1. Er(OH)3 (space group No. 176): ML-r²SCAN hole mass (in the ab plane) 2.4 m_e
2. YBTeO6 (space group No. 149): ML-r²SCAN+U hole mass (in the ab plane) 8 m_e
3. Nd21Sm3Y8O48 (neodymium samarium yttrium oxide) (space group No. 148): ML-r²SCAN hole mass (in the ab plane) 6 m_e
4. SbIn2Te4 (space group No. 87): ML-r²SCAN+rVV10 hole mass (in the ab plane) 0.8 m_e
5. Cs3Mn5HgGe2Br17 (space group No. 164): ML-r²SCAN+U+rVV10 hole mass (in the ab plane) 2.5 m_e
6. CsTlF2 (space group R-3m): ML-r²SCAN hole mass (in the ab plane) 2.3 m_e
7. CdCl2 (space group I-42d): ML-r²SCAN+rVV10 hole mass (in the ab plane) 2.8 m_e
8. KTbSeS (space group R3m): ML-r²SCAN+rVV10 hole mass (in the ab plane) 0.5 m_e
9. NaLiHfF6 (sodium lithium hafnium fluoride) (space group No. 163): ML-r²SCAN+rVV10 hole mass (in the ab plane) 27 m_e
10. CsYC8O8 (space group No. 124): ML-r²SCAN hole mass (in the ab plane) 5 m_e
11. Cs2LiCuF6 (cesium lithium copper fluoride) (space group No. 139): ML-r²SCAN+U hole mass (in the ab plane) 12 m_e
12. RbLaPo2 (space group No. 194): ML-r²SCAN+rVV10 hole mass (in the ab plane) 0.7 m_e